Approximate values: calculated results with some random noise added.

System: interfacial Sn occupying Al or Ga lattice sites in the AlN/GaN(0001) heterostructure (areal density 2.85 × 10¹⁴ cm⁻²); functional: approximate DFT (r2SCAN); interfacial segregation energy relative to bulk GaN: about 0.1 eV.
[approximate hybrid DFT (HSE06)] The complex binding energy for neutral defects (positive means attraction) for C on As's site next to Zn on Ga's site in CuAu-I ordered InGaAs2 (P-4m2, an ordered alloy) is about -0.3 eV.
For the TiS2–1L MoSi2N4 interface (remark: this method failed a lab check: a barrier's change between two contacts, against spectra), approximate r2SCAN+rVV10 with HSE06 band edges gives the p-type Schottky barrier height as about 0.96 eV.
The approximate DFT (r2SCAN) number for the single-vacancy formation energy of Au migration by the vacancy mechanism in Ti (P63/mmc, hcp, on Ti's site, paired with a vacancy of Ti) is about 2.13 eV.
Note on vacancy-assisted diffusion of substitutional magnesium on yttrium sites in rhombohedral YOF (q=-4) (remark: 1 of the search's elastic bands or relaxations gave no result, which could hide a lower path; The guest and the vacancy have formal charges of one sign, so they may repel, and be kept together only by the definition): migration energy for two-dimensional diffusion in the (0 0 1) plane with approximate hybrid DFT (HSE06) is about 3.2 eV.
Method: approximate DFT (r2SCAN); property: transition level ε(+1/+2) measured from the VBM; structure: a pair made of a nitrogen substitutional on oxygen and a hafnium substitutional on silicon in alpha-quartz SiO2; value: 0.84 eV.
Question: For Ga on Si's site next to interstitial Li in α-quartz SiO2 (P3221) (remark: Ga_Si–Li_i can rearrange into a lower defect), what is the complex binding energy for neutral defects (positive means attraction) in approximate hybrid DFT (HSE06)? Answer: 6.77 eV.
Going by approximate hybrid DFT (HSE06), the interfacial segregation energy relative to bulk GaN for interfacial Sn occupying Al or Ga lattice sites in the AlN/GaN(0001) heterostructure (areal density 2.85 × 10¹⁴ cm⁻²) should be 0.13 eV.
The approximate r2SCAN+rVV10 with HSE06 band edges result for the VBO (bottom layer relative to the top layer) of GeSe on PbI2 (remark: this method failed a lab check: barrier for holes) is -1.42 eV.
The predicted n-type Schottky barrier height for a Ru2Si/Si(111) stack, with segregated Mo (remark: this method failed its lab check), using approximate r2SCAN with HSE06 band edges, is 0.60 eV.
The short answer is that the approximate r2SCAN (Ansatz, on VASP's structure) change in n-type Schottky barrier height for substitutional P on Si site 13 (6 Ti and 1 Si neighbors) in the film of the amorphous Ti0.50Si0.50/Si contact (sample 8) is about 0.0 eV.
For Al on Hf's site next to Al on Hf's site in monoclinic HfO2 (P21/c) (remark: the host may rearrange around Al_Hf–Al_Hf(+2); a lower state of Al_Hf–Al_Hf(+2) may be missing), the approximate hybrid DFT (HSE06) transition level ε(0/+2) measured from the VBM is 0.4 eV.
For interstitial sodium diffusion in zircon-type ZrSiO4 (q=+1), we find the approximate DFT (r2SCAN) migration energy (Em) parallel to [0 0 1] to be about 0.3 eV.
